compound  functional  remark  effective work function [eV]
largely disordered AlTl on amorphous Al2O3  ML-r²SCAN  a learned potential made the glass; this method failed a lab check  3.6